Machine-learning estimates, not calculations

compound	symmetry	system	method	remark	result
monoclinic HfO2	-	Cu interstitial beside Ti at a Hf site	ML-predicted HSE06	shallow levels aren't counted	transition level above valence band (-1/-2) 5.28 eV
4H-SiC	-	B on C's site next to Y on Si's site	estimated HSE06	shallow levels aren't counted	thermodynamic +2/0 level above the valence band 0.2 eV
wurtzite GaN	P63mc	Ga vacancy and a single Ni interstitial on neighbouring sites	surrogate HSE06	shallow levels aren't counted	transition level above valence band (+1/0) 0.79 eV